README: all listed values are machine-learned estimates of what the stated method would give and should not be cited as calculations or measurements. Some random noise has been added.

For the binding energy Eb (neutral defects, energy released on pairing) of Sr on Si's site next to interstitial Mo in diamond cubic Si (Fd-3m), ML-DFT-HSE06 yields 2.7 eV.
Result for interstitial B next to interstitial C in ZnTe (F-43m), ML-DFT-HSE06 level, E_bind (positive means attraction) for neutral defects: 4.4 eV.
With ML-DFT-HSE06, the Eb (positive means attraction) for neutral defects for the Cl-Au pair (ClGe–AuGe) in α-Ge is 1.6 eV.
We consider a pair made of a Pd-on-Zr substitution and a C interstitial (Pd_Zr–Cᵢ) in baddeleyite (ZrO₂), for which the ML-DFT-HSE06 complex binding energy (> 0 is attractive) for neutral defects is 3.5 eV.
In this work, the complex binding energy (neutral defects, isolated defects minus complex) for a Se-on-As substitution complexed with a Hf-on-Ga substitution in GaAs at the ML-DFT-HSE06 level is 0.4 eV.
